A fitted model's guesses for real and hypothetical materials

| formula | theory | remark | electron barrier [eV] |
|---|---|---|---|
| a-Hf0.6Sc0.4O1.31N0.33/Si3Ge heterojunction | ML-r2SCAN with hybrid band edges | a learned potential made the glass; this method failed a lab check | 1.46 |
| a-Al0.8Ta0.2O1.03N0.44/InGaAs2 heterojunction | ML-r2SCAN with hybrid band edges | a learned potential made the glass; this method failed a lab check | 2.39 |
| amorphous Al0.6Sr0.4O1.3 on SiGe | ML-r2SCAN with hybrid band edges | a learned potential made the glass; this method failed a lab check | 2.09 |
| a-Be0.8Ti0.2O1.2/GaN heterojunction | ML-r2SCAN with hybrid band edges | a learned potential made the glass; this method failed a lab check | 1.57 |